Machine-learning estimates, not calculations

3C-SiC, Be at a site normally held by Si immediately neighbouring interstitial N; ML-predicted HSE06; binding energy (positive if they attract) (Be_Si(-1) + N_i(0) → Be_Si–N_i(-1)) 2.39 eV
CaF2 (space group Fm-3m), +1 state of Br_int, fluorite-type; ML-HSE06; activation energy for migration 1.18 eV
zircon, ZrSiO4, Na in place of one Zr atom paired with Sb at a Zr site; ML-predicted HSE06 (remark: shallow levels aren't counted); E(0/-2) − E_VBM 1.38 eV
bixbyite In2O3, La on In's site next to Mg on In's site; surrogate HSE06; binding energy (positive if they attract) (Fermi level at the host's own trapped hole's level) 0.4 eV
monoclinic HfO2 (space group P21/c), nearest-neighbour configuration of the As-on-O substitution and the Na interstitial; ML-HSE06 (remark: shallow levels aren't counted); (+4/+2) level measured from the valence band maximum 1.92 eV
alpha-GaN, vanadium in an interstitial position paired with Ge replacing Ga; ML-predicted HSE06 hybrid DFT; binding energy of the complex ((Ge_Ga–vanadiumᵢ)⁺³ formed from Ge_Ga⁺¹ + vanadiumᵢ⁺², energy released on pairing) -0.97 eV
rutile TiO2, Be on Ti's site next to Ga on Ti's site; surrogate HSE06; energy released by the reaction Be_Ti(+1) + Ga_Ti(-1) → Be_Ti–Ga_Ti(0) 0.5 eV
zinc-blende ZnSe (space group F-43m), 1NN complex of one H atom in an interstitial position with a single Ni interstitial; ML-HSE06 (remark: shallow levels aren't counted); thermodynamic +3/+2 level above the valence band 0.01 eV
α-Al2O3 (space group R-3c), complex of Sn at a site normally held by Al and an interstitial Li atom at nearest-neighbour separation; ML-HSE06; binding energy (positive if they attract) (Sn_Al(+1) + Li_i(+1) → Sn_Al–Li_i(+2)) -0.36 eV
ZrO2, -1 state of B on interstitial sites, tetragonal; ML-r2SCAN; kinetic barrier to long-range diffusion 1.49 eV
cubic GaAs, Br on As's site next to C on As's site; surrogate HSE06 (remark: shallow levels aren't counted); transition level for +1/-1 relative to the VBM 1.25 eV
Hf0.5Zr0.5O2 in hafnia's polar orthorhombic form, with Hf and Zr in alternate (001) planes, Ca_Zr-Li_i complex; ML-estimated HSE06 (remark: shallow levels aren't counted); -1/-3 level, VBM-referenced 5.47 eV
beta-Ga2O3 (space group C2/m), As_Ga substitution next to N in place of one O atom; ML-estimated HSE06; binding energy, neutral complex from neutral partners 1.42 eV
alpha-quartz SiO2, Si in place of one O atom beside a Ge_Si substitution; estimated HSE06; neutral binding energy 1.4 eV
Si (space group Fd-3m), diffusing Bi interstitials carrying total charge -1, diamond-cubic; estimated r2SCAN; hopping barrier for long-range diffusion 1.23 eV
CdTe (space group F-43m), Mo atom at an interstitial site [+4], zinc-blende; estimated r2SCAN; energy barrier for diffusion (excluding formation) 1.35 eV
germanium, nearest-neighbor pair of O at a Ge site and Nb in place of one Ge atom; surrogate HSE06; binding energy at E_F = mid-gap 1.41 eV
bulk hexagonal BN, niobium on the boron site next to a silicon atom occupying a boron site; ML-estimated HSE06; energy gain upon Nb_B(0) + Si_B(0) → Nb_B–Si_B(0) 1 eV
zinc-blende InP, substitutional titanium on the indium sublattice next to interstitial oxygen; ML-estimated HSE06 (remark: shallow levels aren't counted); E(+1/0) − E_VBM 1.1 eV
cubic Sc2O3, F on O's site next to Se on O's site; estimated HSE06; binding energy for E_F pinned at mid-gap 0.26 eV